Q: What does ML-r²SCAN+rVV10 give for SrHfO3(001) with a CuZn(110) overlayer (remark: this method failed a lab check)?
A: The interface separation energy is 1.12 J/m2.

Q: What does ML-r²SCAN+rVV10 give for HfSiO4(101) with a Sb(0001) overlayer (remark: this method failed a lab check)?
A: The interface separation energy is 0.46 J/m2.